Surrogate-model predictions

Q: What does surrogate HSE06 give for a B_Si substitution paired with F substituting for C in 4H-SiC?
A: The binding energy associated with B_Si(-1) + F_C(+2) → B_Si–F_C(+1) is 2.53 eV.

Q: What does ML-estimated HSE06 give for the In_Zn-Mn_Zn complex in wurtzite ZnO?
A: The charge-neutral pair binding energy is 0.1 eV.

Task: estimate the surrogate HSE06 result for Mg on C's site next to interstitial Ni in C in Fd-3m.
Answer: charge-neutral pair binding energy 4.33 eV

Q: What does ML-estimated HSE06 give for a vacancy on the tungsten site beside manganese in place of one tungsten atom in bulk 2H-WSe2?
A: The association energy for Mn_W(0) + v_W(-2) → Mn_W–v_W(-2) is 0.69 eV.

Task: estimate the surrogate HSE06 result for the C_O-Sb_Al complex in theta-Al2O3.
Answer: fixed-charge binding energy for C_O(-2) + Sb_Al(0) → C_O–Sb_Al(-2) 1.42 eV

Task: estimate the ML-estimated HSE06 result for Se at the Si position adjacent to vanadium at the Ge position in zinc-blende Si0.5Ge0.5 (an ordered alloy).
Answer: binding energy (positive if they attract) (Se_Si(0) + vanadium_Ge(-1) → Se_Si–vanadium_Ge(-1)) 0.77 eV

Q: What does ML-estimated HSE06 give for a complex of Mo in place of one Ga atom and substitutional Si on the Ga sublattice in monoclinic Ga2O3?
A: The reaction energy gain for Mo_Ga(+2) + Si_Ga(+1) → Mo_Ga–Si_Ga(+3) is -0.62 eV.

Q: What does ML-predicted DFT-HSE06 give for the complex formed by a Zr dopant on a Hf site and an interstitial vanadium atom in ferroelectric orthorhombic hafnium oxide?
A: The pair binding energy ((Zr_{Hf}-vanadium_{i})[0] from Zr_{Hf}[0] + vanadium_{i}[0], positive if bound) is 0.12 eV.

Q: What does ML-HSE06 give for a nearest-neighbor pair of an extra, interstitial Ni atom and O replacing a Si atom in silicon?
A: The binding energy for O_Si(+2) + Ni_i(0) → O_Si–Ni_i(+2) is 0.46 eV.

Q: What does ML-HSE06 give for a complex of a Se_O substitution and Sr in place of one Ge atom in hexagonal GeO2?
A: The binding energy (positive if they attract) (Se_O(0) + Sr_Ge(0) → Se_O–Sr_Ge(0)) is 2.74 eV.

Task: estimate the ML-predicted HSE06 result for the Ge_Y substitutional defect immediately neighbouring the Cd_Y substitutional defect in C-type Y2O3.
Answer: charge-conserving binding energy for Cd_Y(-1) + Ge_Y(-2) → Cd_Y–Ge_Y(-3) -0.15 eV

Q: What does ML-HSE06 give for the nearest-neighbour pair of one Ba atom in place of a host Zr atom and Ca substituting for Zr in m-ZrO2?
A: The complex binding energy, Ba_Zr(0) + Ca_Zr(0) → Ba_Zr–Ca_Zr(0) is 1.46 eV.

Task: estimate the surrogate HSE06 result for a nearest-neighbor pair of a Sn atom occupying a Si site and a Re_Si substitution in alpha-quartz SiO2 in P3221.
Answer: charge-conserving binding energy for Re_Si(-1) + Sn_Si(-1) → Re_Si–Sn_Si(-2) 0.01 eV

Q: What does ML-predicted HSE06 give for the N_O substitutional defect next to one Li atom in place of a host Sn atom in rutile SnO2?
A: The fixed-charge binding energy for Li_Sn(0) + N_O(0) → Li_Sn–N_O(0) is 3.01 eV.

Task: estimate the ML-predicted HSE06 result for B on Hf's site next to La on Zr's site in Hf0.5Zr0.5O2 in hafnia's polar orthorhombic form, with Hf and Zr in alternate (001) planes.
Answer: complex binding energy for total charge -2 0.61 eV

Task: estimate the ML-HSE06 result for a complex of the N interstitial and one Ag atom in place of a host In atom at nearest-neighbour separation in c-In2O3.
Answer: binding energy at E_F = mid-gap 2.54 eV